Within ML-r²SCAN+rVV10, amorphous Si15Te67S18 (remark: a learned potential made the glass) is found to have a density of 4.6 g/cm³.
Within ML-r²SCAN with HSE06's shift, amorphous Ta65Ca35 oxide (remark: a learned potential made the glass; this method failed a lab check) is found to have an estimated Tauc gap of 4.9 eV.